Estimates, from a fitted model

ML-estimated lattice constant a [Å]:
LiAlF4 [I4_1/a, no. 88], 5.185
V0.73Mo0.27N0.55 [Fm-3m, no. 225], 4.716
AgH0.6F0.4 [Fm-3m, no. 225], 4.866
Sm2InNi2 [P4/mbm], 7.46
K3Nb1.4W0.6Br9 [P63/mmc], 10.50
Na2Mg(MnO3)2 [R-3m, no. 166], 5.512
GdB0.62Rh3C0.38 [Pm-3m], 4.175
LaSn1.23Pb1.77 [Pm-3m, no. 221], 4.651
LiSb3Pd [I4mm, no. 107], 5.471
Au2Hf [Fd-3m, no. 227], 4.217
TaFe8Sn3 [P63/mmc], 5.608
NaEuF4 [Fm-3m, no. 225], 6.290
Rb2GeCl6 [Fm-3m, no. 225], 10.27
Nb2PH [P6_3/mmc, no. 194], 3.893
YbNiPb [P-62m, no. 189], 7.31
Li2Sm2Hf3O10 [I4/mmm, no. 139], 4.712